Formula	Space group	Functional	Estimated slope of Eg versus the natural logarithm of volume [eV]
Mn10Ge3O16	R-3m	ML-r2SCAN+U	-1.4
MoOS	P-6m2	ML-r2SCAN+rVV10	1.0
Ga-1212 (Sr2YCu2GaO7)	-	ML-r²SCAN	-0.2
YAl(PO4)2	P-3m1	ML-r2SCAN+U	-3.2
Ba2InYO5	Imma	ML-r²SCAN	-2.7
RbCuO	I4/mmm	ML-r²SCAN	-1.4
ordered Sr0.25Ca0.75Se	P4/mmm	ML-r²SCAN	2.2
Rb2Ni2Mo3O12	C2/m	ML-r2SCAN+U	1.4